Assume the ML-estimated elastic stiffness c_44 of AgCdF3 is 17.8 GPa.